# A fitted model's guesses (not calculations)

ML-DFT (r2SCAN) run on melt-quenched amorphous In30Ge17S53 (remark: a learned potential made the glass) finished: static k value = 20